Predictions of a model fitted to DFT.

crystal & space group & system & method & remark & result \\
\hline
AuBaSF & Cmme & H interstitial (H_i), under the most favorable growth conditions for the defect & ML-r2SCAN with HSE06 band edges & further charges may be stable & formation energy for EF in the middle of the band gap 2.05 eV \\
Al3AgAs2Te2 & P-4m2 & In substitutional on Al (InAl), under the most favorable growth conditions for the defect & ML-r2SCAN with HSE06 band edges & further charges may be stable & formation energy for EF in the middle of the band gap 0.05 eV \\
boron nitride & P63/mmc & C substitutional on N (CN) & an ML model of the study of a defect (r2SCAN+rVV10, against HSE06's band edges, with one trapped carrier's self-interaction removed) & further charges may be stable & energy of formation of the defect with the Fermi energy at the gap centre, in the growth limit that favours it 1.59 eV \\
calcium tellurite & Pnma & H interstitial (H_i) & an ML model of the study of a defect (r2SCAN, against HSE06's band edges) & further charges may be stable & energy of formation of the defect with the Fermi energy at the gap centre, in the growth limit that favours it 1.09 eV \\
barium zirconium oxide & I4/m & Zr self-interstitial (Zr_i), under the most favorable growth conditions for the defect & ML-r2SCAN with HSE06 band edges & further charges may be stable & formation energy for EF in the middle of the band gap -0.95 eV \\
Sc2OSe2 & P21/c & O on the Se site (OSe), under the most favorable growth conditions for the defect & ML-r2SCAN with HSE06 band edges & further charges may be stable & formation energy for EF in the middle of the band gap 1.44 eV \\
BiRhSe & P213 & F on Se's site, in the growth that favours it most & ML-r2SCAN with HSE06 band edges & further charges may be stable & formation energy for EF in the middle of the band gap 1.32 eV \\
AlK3As2 & P-1 & Mg substitutional on Al (MgAl), under the most favorable growth conditions for the defect & ML-r2SCAN+rVV10 with HSE06 band edges & further charges may be stable & formation energy for EF in the middle of the band gap 0.33 eV \\